{"compound": "monoclinic Sr₂InNbS₆", "space_group": "P2₁/c", "method": "ML-DFT-r2SCAN", "electronic permittivity": 9.6}
{"compound": "orthorhombic Ga₂AlAsTe₃", "space_group": "P222₁", "system": "antisite Te on the Ga sublattice, under the most favorable growth conditions for the defect", "method": "ML-r2SCAN+rVV10 with HSE06 band edges", "remark": "further charges may be stable", "formation energy with Fermi level in mid gap [eV]": 1.85}